Machine-learning estimates, not calculations

Compound  Symmetry  Case  Functional  Remark  Result
ZnTe (zinc telluride)  F-43m, no. 216  migration of the antimony interstitial, zinc-blende, singly positive  ML-estimated r²SCAN  -  migration barrier 0.64 eV
monoclinic gallium oxide  -  antimony dopant on a gallium site paired with a lithium dopant on a gallium site (Sb_Ga–Li_Ga)  ML-estimated HSE  -  binding energy (positive if they attract) (Li_Ga(0) + Sb_Ga(+2) → Li_Ga–Sb_Ga(+2)) 0.57 eV
SiC (silicon carbide)  F-43m, no. 216  migration of the arsenic interstitial, 3C, net charge 0  ML-r²SCAN  -  migration barrier 1.69 eV
ZnSe (zinc selenide)  F-43m, no. 216  migration of the tin interstitial, zinc-blende, net charge 0  ML-predicted r²SCAN  -  migration barrier 0.69 eV
HfSiO4  I41/amd  F on O's site next to Zn on Hf's site  surrogate HSE  -  binding energy (positive if they attract) (Fermi level at the valence band's top) 0.28 eV
cubic diamond (carbon)  -  fluorine interstitial defect paired with tin at a substitutional site (F_i–Sn_C)  estimated HSE  -  binding energy (positive if they attract) (Fermi level at mid-gap) 0.04 eV
monoclinic hafnium oxide  P2_1/c, no. 14  niobium dopant on a hafnium site paired with a lithium dopant on a hafnium site (Nb_Hf–Li_Hf)  ML-HSE  shallow levels aren't counted  transition level above valence band (-3/-4) 5.29 eV
β-silicon nitride  -  nitrogen vacancy paired with an yttrium dopant on a silicon site (V_N–Y_Si)  estimated HSE  -  binding energy (positive if they attract) (Y_Si(-1) + v_N(-2) → Y_Si–v_N(-3)) 0.63 eV
wurtzite ZnO  P63mc  Ba on Zn's site next to Na on Zn's site  ML-estimated HSE  -  binding energy (positive if they attract) (between neutral defects) 0.35 eV
h-BN  P63/mmc  C on N's site next to Zn on B's site  surrogate HSE  -  binding energy (positive if they attract) (C_N(+1) + Zn_B(+1) → C_N–Zn_B(+2)) 1.86 eV
rutile titanium dioxide  P4_2/mnm, no. 136  lanthanum dopant on a titanium site paired with a germanium dopant on a titanium site (La_Ti–Ge_Ti)  estimated HSE  -  binding energy (positive if they attract) (Fermi level at mid-gap) 0.05 eV
CuAu-I ordered In0.5Ga0.5As  -  fluorine dopant on an arsenic site paired with a beryllium dopant on a gallium site (F_As–Be_Ga), ordered alloy phase  surrogate HSE  -  binding energy (positive if they attract) (between neutral defects) 1.41 eV
ordered Hf0.5Zr0.5O2  Pc, no. 7  zinc dopant on a hafnium site paired with a potassium dopant on a zirconium site (Zn_Hf–K_Zr), ordered alloy phase  estimated HSE  -  binding energy (positive if they attract) (between neutral defects) 1.74 eV
cuprite cuprous oxide  -  copper self-interstitial paired with a beryllium interstitial defect (Cu_i–Be_i)  ML-predicted HSE  shallow levels aren't counted  transition level above valence band (+1/0) 1.7 eV
rhombohedral lanthanum aluminate  R-3c, no. 167  manganese interstitial defect paired with a scandium dopant on a lanthanum site (Mn_i–Sc_La)  estimated HSE  shallow levels aren't counted  transition level above valence band (+1/0) 3.72 eV
MgO (magnesium oxide)  Fm-3m, no. 225  migration of the chlorine interstitial, rock-salt, singly positive  estimated HSE  -  migration barrier 1.53 eV